* Nb3La on amorphous HfO2: ML-DFT (r2SCAN) (remark: a learned potential made the glass; this method failed a lab check) effective metal work function 3.33 eV
* CoLu on amorphous ZrO2: ML-DFT (r2SCAN) (remark: a learned potential made the glass; this method failed a lab check) effective metal work function 3.60 eV
* crystalline La on amorphous Al2O3: ML-DFT (r2SCAN) (remark: a learned potential made the glass; this method failed a lab check) effective metal work function 3.40 eV
* amorphous Al2O3 covered by Co3Ir: ML-DFT (r2SCAN) (remark: a learned potential made the glass; this method failed a lab check) effective metal work function 4.59 eV